A fitted model's guesses for known or invented materials (not simulated directly).

We ran ML-r²SCAN on amorphous Fe30P20B43Zr7 (remark: a learned potential made the glass) and found that its density is 5.6 g/cm³. When the V2Ga5–AlP(001) interface is calculated with ML-r2SCAN with HSE06 band edges (remark: this method failed a lab check), the electron barrier is 0.7 eV. When intermetallic MgPdGa6 in P-3 is calculated with ML-r²SCAN, the formation energy is -0.2 eV per atom. We ran ML-r²SCAN on a largely disordered BeIr gate electrode on a-SiO2 (remark: a learned potential made the glass; this method failed a lab check) and found that its effective work function is 4.5 eV. When intermetallic Ti3NbAu2 in R3 is calculated with ML-r²SCAN, the bulk modulus is 153 GPa. When BaKSbS4 in P21/m is calculated with ML-r2SCAN+rVV10, the shear modulus is 10 GPa. We ran ML-r2SCAN+rVV10 on cubic TaC(100) on top of cubic BaSnO3(110) (remark: this method failed a lab check) and found that its work of separation is 1.9 J/m². When Cu5Ge2S7 in Fm-3m is calculated with ML-HSE06, the estimated band gap is 0.0 eV. When the (1 0 1) facet of vanadium tungsten boride (VW2B) in Cmcm is calculated with ML-r²SCAN, the work function is 4.8 eV. We ran ML-HSE06 + SOC on a Ga0.0625In0.9375As/Al0.375In0.625P heterostructure on InAs0.25P0.75(001) (remark: this method failed a lab check) and found that its hole barrier from the first layer into the second is 0.5 eV. When Hg2TiCl6 in Pnnm is calculated with ML-r2SCAN+U+rVV10, the formation energy is -1.3 eV per atom. We ran ML-r2SCAN+rVV10 with HSE06 band edges on monolayer MoTe2 on Bi(01-12) (remark: this method failed a lab check) and found that its electron barrier is 0.5 eV.